Machine-learning estimates for known or invented materials:

Sr2Gd2Sn2Pd5 in I4/mmm by ML-r2SCAN -> formation enthalpy -0.79 eV atom⁻¹
InLaSi in P$\bar{6}$2m by ML-r2SCAN -> formation enthalpy -0.64 eV atom⁻¹